Machine-learning estimates, not calculations

| compound | functional | remark | result |
|---|---|---|---|
| Im-3m Nb (110)/Cmcm ZrSi (001) interface | ML-estimated r2SCAN+rVV10 | - | work of interfacial separation 3.5 J m⁻² |
| F-43m CdS (110)/Fm-3m Rb2Te (110) interface | ML-estimated r2SCAN+rVV10 | - | work of interfacial separation 0.6 J m⁻² |
| P4/mmm TiAl (110)/P42/mnm CrO2 (101) interface | ML-estimated r2SCAN+rVV10 | - | work of interfacial separation 3.9 J m⁻² |
| Fm-3m Pd (100)/P42/mnm IrO2 (100) interface | ML-estimated r2SCAN+rVV10 | - | work of interfacial separation 2.4 J m⁻² |
| Ni (001) on V2C (111) | ML-estimated r2SCAN+rVV10 | this method has passed no lab check, and failed one on pairs that react | work of separation (WoS) 4.1 J m⁻² |
| P63/mcm Ti5Si3 (10-10)/Fm-3m HfO2 (110) interface | ML-estimated r2SCAN+rVV10 | this method failed a lab check: work of separation | work of interfacial separation 2.9 J m⁻² |
| Pt (001) on WB (112) | ML-estimated r2SCAN+rVV10 | this method has passed no lab check, and failed one on pairs that react | work of separation (WoS) 4.6 J m⁻² |
| P-31m Li2ZrF6 (10-10)/Pm-3m Ca3SnO (110) interface | ML-estimated r2SCAN+rVV10 | - | work of interfacial separation 0.5 J m⁻² |
| P63mc PbI2 (0001)/Pnma SnS (100) interface | ML-estimated r2SCAN+rVV10 | - | work of interfacial separation 0.2 J m⁻² |
| R-3m B6P (0001)/Fm-3m LiI (100) interface | ML-estimated r2SCAN+rVV10 | - | work of interfacial separation 0.6 J m⁻² |
| Pm-3m HfRu (110)/I4/mcm V5Si3 (100) interface | ML-estimated r2SCAN+rVV10 | - | work of interfacial separation 4.3 J m⁻² |
| Pm-3m AuZn (100)/R-3m RbSmS2 (10-14) interface | ML-estimated r2SCAN+rVV10 | this method failed a lab check: work of separation | work of interfacial separation 1.1 J m⁻² |
| Pmmn Cu3Al(001) on Pnma Ir2Si(100) | ML-estimated r2SCAN+rVV10 | - | work of interfacial separation 4 J m⁻² |
| Fm-3m CoSi2 (110)/Fm-3m ZrB12 (110) interface | ML-estimated r2SCAN+rVV10 | - | work of interfacial separation 3.9 J m⁻² |
| Cd (0001) on corundum-structured Al2O3 (01−12) | ML-estimated r2SCAN+rVV10 | this method failed a lab check: a work of adhesion's change between two substrates | work of separation (WoS) 0.6 J m⁻² |
| P21/m Pt6Si5 (001)/P63/mmc SrIn2P2 (0001) interface | ML-estimated r2SCAN+rVV10 | this method failed a lab check: work of separation | work of interfacial separation 2.4 J m⁻² |
| P-3m1 PdTe2 (0001)/P63/mmc AuSn (10-11) interface | ML-estimated r2SCAN+rVV10 | - | work of interfacial separation 0.9 J m⁻² |
| I4/mmm SrGa4(112) on Pm-3m FeRh(110) | ML-estimated r2SCAN+rVV10 | - | work of interfacial separation 2.4 J m⁻² |
| I4/m Nb5Te4(100) on Fm-3m Rh(100) | ML-estimated r2SCAN+rVV10 | - | work of interfacial separation 1.8 J m⁻² |
| P213 CoSi (110)/Pm-3m Ti3InN (100) interface | ML-estimated r2SCAN+rVV10 | - | work of interfacial separation 3.3 J m⁻² |
| P-62m Pd2Si (0001)/Cmcm LaRh (001) interface | ML-estimated r2SCAN+rVV10 | - | work of interfacial separation 2.8 J m⁻² |
| Im-3m W (100)/Fm-3m BaF2 (110) interface | ML-estimated r2SCAN+rVV10 | this method failed a lab check: work of separation | work of interfacial separation 1 J m⁻² |
| Fm-3m PbSe (110)/R-3m NaScO2 (10-14) interface | ML-estimated r2SCAN+rVV10 | - | work of interfacial separation 0.5 J m⁻² |
| CoAl (110) on ZnWO4 (010) | ML-estimated r2SCAN+rVV10 | this method failed a lab check: a work of adhesion's change between two substrates | work of separation (WoS) 1.2 J m⁻² |
| Pnma K2SO4(001) on P42/mnm MgF2(100) | ML-estimated r2SCAN+rVV10 | - | work of interfacial separation 0.4 J m⁻² |
| I4/mmm TiGa3 (001)/R-3m NaHF2 (01-12) interface | ML-estimated r2SCAN+rVV10 | this method failed a lab check: work of separation | work of interfacial separation 0.6 J m⁻² |
| P21/c Ag2SiS3 (001)/P4/nmm AgLaOS (001) interface | ML-estimated r2SCAN+rVV10 | - | work of interfacial separation 1.1 J m⁻² |
| Ce (111) on Ti-terminated Ti3AlC2 (0001) | ML-estimated r2SCAN+rVV10 | this method has passed no lab check, and failed one on pairs that react | work of separation (WoS) 2.9 J m⁻² |
| Pm-3m CoAl (110)/Pmmn Cu3Al (100) interface | ML-estimated r2SCAN+rVV10 | - | work of interfacial separation 3.8 J m⁻² |
| I4/m Hf5Te4(110) on C2/c BiO2(100) | ML-estimated r2SCAN+rVV10 | this method failed a lab check: work of separation | work of interfacial separation 1.5 J m⁻² |
| Im-3m Mo (111)/P6222 NbGe2 (0001) interface | ML-estimated r2SCAN+rVV10 | - | work of interfacial separation 3.9 J m⁻² |
| Fm-3m Co2FeGa (111)/P63/mmc Ti3AlC2 (0001) interface | ML-estimated r2SCAN+rVV10 | - | work of interfacial separation 4.9 J m⁻² |